These calculated values have been blurred a little, so none is exact

Formula	Space group	Case	Method	Remark	Result
C	Fd-3m	Mg on C's site next to a vacancy of C	approximate DFT-HSE06	-	binding energy (positive if they attract) (Mg_C(-1) + v_C(0) → Mg_C–v_C(-1)) 8.18 eV
ordered Hf0.5Zr0.5O2	Pc	Ga_Hf-N_O associate, ordered mixed crystal	approximate DFT-HSE06	-	binding energy (positive if they attract) (Ga_Hf(-1) + N_O(+4) → Ga_Hf–N_O(+3)) 2.64 eV
alpha-Al2O3	R-3c	Si on Al's site next to interstitial O	approximate DFT-HSE06	the host may rearrange around O_i(+2)	binding energy (positive if they attract) (Fermi level at the valence band's top) -0.45 eV
wurtzite GaN	P63mc	interstitial H next to interstitial H	approximate DFT-HSE06	-	transition level below conduction band (+2/0) 1.3 eV
alpha-quartz SiO2	P3221	N_O-Li_i associate	approximate DFT-HSE06	the host may rearrange around N_O–Li_i(-2); some electrons of N_O–Li_i(-2) may be the host's own; the host may rearrange around Li_i(-1)	binding energy (positive if they attract) (N_O(-1) + Li_i(-1) → N_O–Li_i(-2)) -0.17 eV
hafnon (HfSiO4)	-	Si_Hf-Ti_Hf associate	approximate DFT-HSE06	-	binding energy (positive if they attract) (Si_Hf(-2) + Ti_Hf(-1) → Si_Hf–Ti_Hf(-3)) -0.27 eV
diamond-cubic Si	-	Mo hopping between interstitial positions, charge state 0	approximate DFT-r2SCAN	At the highest saddle the closed shell isn't the lowest electronic state; If the spin changes on the way, to 2 unpaired electrons, the barrier in r2SCAN could be as low as 2.26 eV; If the spin changes on the way, to 2 unpaired electrons, the barrier in HSE06 could be as low as 2.20 eV; If the spin changes on the way, to 4 unpaired electrons, the barrier in r2SCAN in the smaller cell could be as low as 2.32 eV	migration barrier (in all three dimensions) 2.9 eV
4H-SiC	-	Ge–vacancy pair moving on the Si sublattice, charge state 0, unpaired electrons: 2	approximate DFT-r2SCAN	-	migration barrier (at least along [2 1 0]) 5.23 eV
baddeleyite-type HfO2	-	Y_Hf-Li_i associate	approximate DFT-HSE06	-	binding energy (positive if they attract) (between neutral defects) 5.94 eV
rhombohedral LiTaO3	-	H hopping between interstitial positions, charge state +1	approximate DFT-r2SCAN	-	migration barrier (along [1 -1 -1]) 0.11 eV
monoclinic ZrO2	P21/c	C on O's site next to Y on Zr's site	approximate DFT-HSE06	-	binding energy (positive if they attract) (C_O(-2) + Y_Zr(-1) → C_O–Y_Zr(-3)) -0.95 eV
β-Si3N4	P63/m	C on N's site next to C on Si's site	approximate DFT-HSE06	-	binding energy (positive if they attract) (C_N(+1) + C_Si(0) → C_N–C_Si(+1)) 0.31 eV
wurtzite AlN	P63mc	B_Al-Sc_Al associate	approximate DFT-HSE06	-	transition level above valence band (0/-1) 5.53 eV
zinc-blende CdTe	-	La hopping between interstitial positions, charge state +3	approximate DFT-HSE06	The lowest form's or the saddle's largest moves, in the smaller cell and then in HSE06, add up to over 0.8 Å, so HSE06's value is less sure	migration barrier (in all three dimensions) 1.14 eV
zinc-blende ZnS	F-43m	vacancy of S next to interstitial H	approximate DFT-HSE06	-	binding energy (positive if they attract) (v_S(0) + H_i(+1) → v_S–H_i(+1)) 2.1 eV
2H-MoS2	P63/mmc	F on S's site next to Se on S's site	approximate DFT-HSE06	F_S–Se_S(0) has its parts in two layers	transition level above valence band (+1/0) 0.21 eV
zinc-blende GaAs	-	Mg hopping between interstitial positions, charge state +2	approximate DFT-r2SCAN	-	migration barrier (in all three dimensions) 0.64 eV
beta-Ga2O3	C2/m	S on O's site next to Si on Ga's site	approximate DFT-HSE06	S_O–Si_Ga(+5) has rearranged away from the named sites; S_O–Si_Ga(+5) may not be converged; the host may rearrange around S_O–Si_Ga(+5)	transition level above valence band (+5/+3) 0.85 eV
hexagonal La2O3	P-3m1	Sr on La's site next to Y on La's site	approximate DFT-HSE06	-	transition level above valence band (0/-1) 0.58 eV
cubic Sc2O3	-	Al_Sc-Mg_Sc associate	approximate DFT-HSE06	-	binding energy (positive if they attract) (Al_Sc(0) + Mg_Sc(-1) → Al_Sc–Mg_Sc(-1)) -0.37 eV
B1 MgO	-	Na_Mg-Na_Mg associate	approximate DFT-HSE06	-	binding energy (positive if they attract) (Na_Mg(-1) + Na_Mg(0) → Na_Mg–Na_Mg(-1)) 0.01 eV
BN	F-43m	S_N-S_N associate	approximate DFT-HSE06	-	transition level above valence band (+2/0) 4.16 eV
bixbyite In2O3	-	C_O-Ga_In associate	approximate DFT-HSE06	the host may rearrange around C_O(+4)	binding energy (positive if they attract) (C_O(+4) + Ga_In(0) + e⁻ → C_O–Ga_In(+3)) 1.78 eV